# ML estimates for known or invented materials

[ML-r2SCAN+rVV10] triclinic Se7Li8MnN4O3 [P-1]: separation between the lowest conduction band and the next one of the same spin = 0.09 eV
[ML-r2SCAN meta-GGA] Rb2RuTe3O12 [R-3m]: separation between the lowest conduction band and the next one of the same spin = 0.05 eV